At the ML-HSE level, the point defect Li_Mg in Al3Mg7Hf3SbO20 (space group R-3m, no. 166) (remark: further charges may be stable) shows a transition level above valence band (0/-1) of 0.72 eV.

At the ML-DD-RSH-CAM level, the point defect Br_Se in RuPSe (space group P2_1/c, no. 14) (remark: further charges may be stable) shows a transition level above valence band (0/-1) of 0.60 eV.

According to ML-HSE, the point defect Mg_Cs in CdRbCsSiSe4 (space group Pca2_1, no. 29) (remark: further charges may be stable) has a transition level above valence band (0/-1) of 2.39 eV.

At the ML-r²SCAN with HSE06 band edges level, the point defect V_Ag in Ag2SiBa2S5 (space group Cm, no. 8) (remark: further charges may be stable) shows a transition level above valence band (0/-1) of 0.21 eV.

According to ML-HSE, the point defect C_N in GaSr2GeN (space group P2_1/m, no. 11) (remark: further charges may be stable) has a transition level above valence band (0/-1) of 0.17 eV.

According to ML-r²SCAN+rVV10 with HSE06 band edges, the point defect In_Sb in InSbO3 (space group Pnma, no. 62) (remark: further charges may be stable) has a transition level above valence band (0/-1) of 2.06 eV.

At the ML-HSE level, the point defect C_P in CdMgNa2P2 (space group P3m1, no. 156) (remark: further charges may be stable) shows a transition level above valence band (0/-1) of 0.40 eV.

At the ML-r²SCAN+rVV10 with HSE06 band edges level, Cr on Al's site in Sr3AlP3 (space group Cmce) (remark: further charges may be stable) shows a transition level above valence band (0/-1) of 1.23 eV.

At the ML-DD-RSH-CAM level, the point defect V_P in cadmium tetraphosphide (CdP4) (space group P2_1/c, no. 14) (remark: further charges may be stable) shows a transition level above valence band (0/-1) of 0.25 eV.

At the ML-r²SCAN+rVV10 with HSE06 band edges level, the point defect Sr_Sn in SnAg2SrS4 (space group I222, no. 23) (remark: further charges may be stable) shows a transition level above valence band (0/-1) of 0.00 eV.

At the ML-r²SCAN with HSE06 band edges level, the point defect Ni_H in thallium acetylacetonate (C5H7O2Tl) (space group Iba2, no. 45) (remark: further charges may be stable) shows a transition level above valence band (0/-1) of 2.92 eV.

At the ML-HSE level, Hf on S's site in Cu2SiSeS2 (space group Imm2) (remark: further charges may be stable) shows a transition level above valence band (0/-1) of 0.97 eV.

At the ML-r²SCAN with HSE06 band edges level, the point defect Al_Si in silica (SiO2) (space group C222_1, no. 20) (remark: further charges may be stable) shows a transition level above valence band (0/-1) of 2.59 eV.

At the ML-DD-RSH-CAM level, the point defect Y_S in AgYS2 (space group P-3m1, no. 164) (remark: further charges may be stable) shows a transition level above valence band (0/-1) of 2.26 eV.

According to ML-r²SCAN with HSE06 band edges, the point defect Nb_W in yttrium tungstate (Y2W3O12) (space group P-1, no. 2) (remark: further charges may be stable) has a transition level above valence band (0/-1) of 1.32 eV.

At the ML-r²SCAN with HSE06 band edges level, the point defect Cl_Se in Cu2AgPSe4 (space group I-42m, no. 121) (remark: further charges may be stable) shows a transition level above valence band (0/-1) of 0.58 eV.

According to ML-r²SCAN with HSE06 band edges, the point defect N_O in BiSrO2Br (space group Cmcm, no. 63) (remark: further charges may be stable) has a transition level above valence band (0/-1) of 1.55 eV.

At the ML-r²SCAN with HSE06 band edges level, the point defect In_B in YBO2Se (space group Cmc2_1, no. 36) (remark: further charges may be stable) shows a transition level above valence band (0/-1) of 2.36 eV.

At the ML-HSE level, Sr on Ca's site in Ca4As6O19 (space group P-1) (remark: further charges may be stable) shows a transition level above valence band (0/-1) of 4.38 eV.

At the ML-r²SCAN+rVV10 with HSE06 band edges level, the point defect W_Se in tungsten diselenide (WSe2) (space group P6_3/mmc, no. 194) (remark: further charges may be stable) shows a transition level above valence band (0/-1) of 1.06 eV.

According to ML-HSE, Mg on In's site in InP (space group P63mc) (remark: further charges may be stable) has a transition level above valence band (0/-1) of 0.05 eV.

At the ML-HSE level, the point defect Ti_O in ordered Ga0.5Al1.5O3 (space group R-3, no. 148) (remark: further charges may be stable) shows a transition level above valence band (0/-1) of 5.25 eV.

At the ML-HSE level, Te vacancy in Mg2Be3TeS4 (space group I-4m2) (remark: further charges may be stable) shows a transition level above valence band (0/-1) of 2.67 eV.

At the ML-r²SCAN+rVV10 with HSE06 band edges level, the point defect Fe_Ga in ordered Ga0.5Al0.5Sb (space group I-42d, no. 122) (remark: further charges may be stable) shows a transition level above valence band (0/-1) of 0.38 eV.

According to ML-DD-RSH-CAM, F on O's site in Cs3Na9(BO3)4 (space group R-3c) (remark: further charges may be stable) has a transition level above valence band (0/-1) of 6.70 eV.

At the ML-r²SCAN with HSE06 band edges level, Ge on P's site in Mg2ZnP2 (space group P3m1) (remark: further charges may be stable) shows a transition level above valence band (0/-1) of 0.26 eV.

At the ML-r²SCAN+rVV10 with HSE06 band edges level, vanadium on the copper site in copper(I) dicyanamide (CuC2N3) (space group Cmcm, no. 63) (remark: further charges may be stable) shows a transition level above valence band (0/-1) of 3.01 eV.

According to ML-HSE, F on Se's site in CuBSe2 (space group Pna21) (remark: further charges may be stable) has a transition level above valence band (0/-1) of 1.42 eV.

According to ML-HSE, the point defect Li_Mg in magnesium silicon nitride (MgSiN2) (space group Pna2_1, no. 33) (remark: further charges may be stable) has a transition level above valence band (0/-1) of 0.71 eV.

According to ML-HSE, the point defect V_O in RhSc3O6 (space group Ia-3, no. 206) (remark: further charges may be stable) has a transition level above valence band (0/-1) of 2.63 eV.

At the ML-HSE level, the point defect Mg_In in InSbS3 (space group Pnma, no. 62) (remark: further charges may be stable) shows a transition level above valence band (0/-1) of 0.21 eV.

According to ML-HSE, the point defect N_Te in InZn2AgTe4 (space group I-42m, no. 121) (remark: further charges may be stable) has a transition level above valence band (0/-1) of 0.03 eV.